Neural-network predictions for materials that may not exist (not calculations).

- Bi in R-3m, dilute Ba solute: ML-r2SCAN+rVV10 E_sol relative to the pure solute element -1.31 eV
- cubic tin (Sn) in No. 227, dilute In solute: ML-r²SCAN E_sol relative to the pure solute element 0.20 eV
- cubic palladium (Pd) in No. 229, dilute Ti solute: ML-r²SCAN E_sol relative to the pure solute element -3.24 eV
- Cu in Fm-3m, dilute In solute: ML-r²SCAN E_sol relative to the pure solute element 0.38 eV